Crystal	Symmetry	Method	Reflectance at 633 nm [%]
LaNi₂Zn	Fm3̄m, #225	ML-r2SCAN meta-GGA	57.6